# Neural-network predictions (not simulated directly)

[ML-r2SCAN] Zn₂W₃O₈ [C2/m]: mean longitudinal polar phonon = 60.0 meV
[ML-r2SCAN] La₃AuSnO₇ [P6₃]: mean longitudinal polar phonon = 51.4 meV
[ML-r2SCAN] Ca₃Al₂MoO₉ [P3̄m1]: mean longitudinal polar phonon = 76.6 meV
[ML-r2SCAN] Na₆Tb₄C₃S₃N₈ [Pca2₁]: mean longitudinal polar phonon = 42.4 meV
[ML-r2SCAN] K₂BaTa₂O₇ [I4/mmm]: mean longitudinal polar phonon = 68.5 meV
[ML-r2SCAN] Mg₅Tl₄In₆Se₂₀ [P1]: mean longitudinal polar phonon = 18.1 meV
[ML-r2SCAN] RaSrCaSeO₆ [F4̄3m]: mean longitudinal polar phonon = 51.8 meV
[ML-r2SCAN] NdBi2O4Cl [P4/mmm]: mean longitudinal polar phonon = 44.7 meV
[ML-r2SCAN] Rb2CrF5 [Cmcm]: mean longitudinal polar phonon = 33.7 meV
[ML-r2SCAN] ordered Mg₂.₅Zn₀.₅N₂ [Pmmn]: mean longitudinal polar phonon = 65.2 meV
[ML-r2SCAN] LiBaLaO₃ [P2₁/c]: mean longitudinal polar phonon = 56.9 meV
[ML-r2SCAN] Na₃Cd₂BiO₆ [Fddd]: mean longitudinal polar phonon = 54.1 meV
[ML-r2SCAN] LiYO₂ [P2₁/c]: mean longitudinal polar phonon = 75.4 meV
[ML-r2SCAN] Zn2Si3Hg2Pt3O16 [P4332]: mean longitudinal polar phonon = 51.6 meV
[ML-r2SCAN] Mg3SO6 [R-3]: mean longitudinal polar phonon = 88.2 meV
[ML-r2SCAN+rVV10 and r2SCAN] Zn3SeS2 [Fdd2]: mean longitudinal polar phonon = 38.7 meV
[ML-r2SCAN+U] NaCoO₂ (sodium cobalt oxide) [P6₃/mmc]: mean longitudinal polar phonon = 66.9 meV
[ML-r2SCAN+rVV10 and r2SCAN] La₂ZnNiS₆ [P2₁/c]: mean longitudinal polar phonon = 27.8 meV
[ML-r2SCAN+rVV10 and r2SCAN] ordered BaSe₀.₇₅S₀.₂₅ [Pmmm]: mean longitudinal polar phonon = 23.6 meV
[ML-r2SCAN] Sr₃Ga₂MoO₉ [P3̄m1]: mean longitudinal polar phonon = 68.8 meV
[ML-r2SCAN+rVV10 and r2SCAN] Ba₃Sb₂Ge [P6̄2m]: mean longitudinal polar phonon = 15.3 meV
[ML-r2SCAN] P₂O₅ (phosphorus pentoxide) [C222₁]: mean longitudinal polar phonon = 96.7 meV
[ML-r2SCAN] Mg₂Ti₃O₈ [C2/m]: mean longitudinal polar phonon = 79.7 meV
[ML-r2SCAN] RbOH (rubidium hydroxide) [P2₁/c]: mean longitudinal polar phonon = 36.3 meV